Approximate values from a learned model for real and hypothetical materials

| Compound | Space group | Case | Theory | c-axis phonon thermal conductivity kph [W/m-K] |
|---|---|---|---|---|
| Sm2GaYO6 | C2/m | at 300 K | ML-r2SCAN | 3.8 |
| Ba4OAt6 | P-1, no. 2 | at a temperature of 300 K | ML-r²SCAN+rVV10 | 0.43 |
| LiNi2GaO4 | Cmmm, no. 65 | at a temperature of 300 K | ML-r²SCAN+U | 16.5 |
| BeCdPoS | Cm, no. 8 | at a temperature of 300 K | ML-r²SCAN+rVV10 | 4.1 |
| MgBi6Te3Se7 | P21 | at 300 K | ML-r²SCAN+rVV10 | 0.54 |
| Ba2AlTaO6 | P21/c, no. 14 | at a temperature of 300 K | ML-r2SCAN | 6.4 |
| YCuThTe4 | P2/m, no. 10 | at a temperature of 300 K | ML-r2SCAN | 1.57 |
| FrBiS4 | P212121, no. 19 | at a temperature of 300 K | ML-r²SCAN+rVV10 | 0.41 |
| V2P4S13 | P-1 | at 300 K | ML-r²SCAN+rVV10 | 1.46 |
| Sr4PdTi2O10 | Cmce, no. 64 | at a temperature of 300 K | ML-r2SCAN | 1.98 |
| AlGeSe | Ibca, no. 73 | at a temperature of 300 K | ML-r²SCAN+rVV10 | 3.17 |
| Rb2Sc2Si3O10 | Fdd2, no. 43 | at a temperature of 300 K | ML-r2SCAN | 1.90 |
| infinite-layer BaCuO2 | - | at a temperature of 300 K | ML-r2SCAN | 4.3 |
| Ba3Ta2RuO9 | P-3m1, no. 164 | at a temperature of 300 K | ML-r²SCAN+U | 5.7 |
| Ga2Ti2O7 | C2/m, no. 12 | at a temperature of 300 K | ML-r2SCAN | 4.8 |
| BaNiTeO6 | C2 | at 300 K | ML-r²SCAN+U | 5.3 |
| K2Ag4Ge3O12 | Pmn21 | at 300 K | ML-r2SCAN | 1.18 |
| La3NiInSe7 | P63, no. 173 | at a temperature of 300 K | ML-r2SCAN | 1.13 |
| U2TaSbO10 | Pbcm, no. 57 | at a temperature of 300 K | ML-r²SCAN+U | 2.66 |
| TiPN3 | C2/c | at 300 K | ML-r2SCAN | 13.8 |
| Ba8Ta8Mn8P3N21 | C2/m, no. 12 | at a temperature of 300 K | ML-r2SCAN | 2.76 |
| AgGaTe2 | I-42d | at 300 K | ML-r²SCAN+rVV10 | 1.62 |
| FeNbO4 | P42/mnm, no. 136 | at a temperature of 300 K | ML-r2SCAN | 6.9 |
| B3SrAuO6 | R-3, no. 148 | at a temperature of 300 K | ML-r2SCAN | 1.46 |
| SrTcF6 | P-1 | at 300 K | ML-r2SCAN | 1.34 |
| TlGaO4 | I41/amd, no. 141 | at a temperature of 300 K | ML-r2SCAN | 4.8 |
| Sr2AlSiP | P21/m | at 300 K | ML-r²SCAN+rVV10 | 1.96 |
| Sr3B2S6 | C2/c, no. 15 | at a temperature of 300 K | ML-r²SCAN+rVV10 | 1.80 |
| FrAcS2 | R-3m | at 300 K | ML-r²SCAN+rVV10 | 1.84 |
| Al4Cr2O9 | P-3c1, no. 165 | at a temperature of 300 K | ML-r²SCAN+U | 30.6 |
| Mg2AlTaO6 | P21/c | at 300 K | ML-r2SCAN | 6.1 |
| CdRhF6 | R-3, no. 148 | at a temperature of 300 K | ML-r2SCAN | 3.12 |